These calculated values have been blurred a little, so none is exact.

For O on Se's site next to a vacancy of Se in 2H-WSe2 (P63/mmc), the binding energy (positive if they attract) (between neutral defects) expected from approximate HSE06 is about 0.93 eV.
Evaluating the binding energy (positive if they attract) (between neutral defects) for a defect pair of O incorporated on the F sublattice and Y incorporated on the Ca sublattice in fluorite calcium difluoride with approximate HSE06 gives about 6.10 eV.
Note on C on O's site next to Ti on Hf's site in monoclinic HfO2 (P21/c): binding energy (positive if they attract) (between neutral defects) with approximate HSE06 is about 0.94 eV.
Approximate HSE06 predicts the binding energy (positive if they attract) (between neutral defects) for a defect pair of a substitutional As dopant and a H interstitial in cubic diamond (carbon) to be about 2.2 eV.
As for a defect pair of B incorporated on the Al sublattice and Y incorporated on the Al sublattice in wurtzite aluminium nitride (P63mc, #186), the binding energy (positive if they attract) (between neutral defects) with approximate HSE06 comes out at 0.84 eV.
Applied to a defect pair of Ga incorporated on the Al sublattice and interstitial N in 2H-aluminium nitride, approximate HSE06 gives the binding energy (positive if they attract) (between neutral defects) as about 0.5 eV.
For reference, the approximate HSE06 binding energy (positive if they attract) (between neutral defects) for a defect pair of N incorporated on the O sublattice and an O monovacancy in m-zirconium oxide is about 3.11 eV.
According to approximate HSE06, the binding energy (positive if they attract) (between neutral defects) for Hf on Si's site next to interstitial K in alpha-quartz SiO2 (P3221) (remark: the host may rearrange around Hf_Si–K_i(0)) equals 1.1 eV.
In approximate HSE06, the binding energy (positive if they attract) (between neutral defects) associated with Cl on O's site next to F on O's site in α-Al2O3 (R-3c) is 2.13 eV.
As for a defect pair of S incorporated on the O sublattice and W incorporated on the Hf sublattice in monoclinic hafnium dioxide (remark: a level of S_O–W_Hf may be missing), the binding energy (positive if they attract) (between neutral defects) with approximate HSE06 comes out at about 0.26 eV.
In this work, the binding energy (positive if they attract) (between neutral defects) for a defect pair of B incorporated on the Si sublattice and a Li interstitial in alpha-quartz silicon dioxide (P3221, #154) at the approximate HSE06 level is about 6.99 eV.
Note on Be on Ga's site next to interstitial Li in wurtzite GaN (P63mc): binding energy (positive if they attract) (between neutral defects) with approximate HSE06 is 2.9 eV.
In this work, the binding energy (positive if they attract) (between neutral defects) for a defect pair of Mg incorporated on the Cu sublattice and Mg incorporated on the Cu sublattice in cuprite (dicopper oxide) (remark: the host may rearrange around Mg_Cu–Mg_Cu(0)) at the approximate HSE06 level is about 2.2 eV.
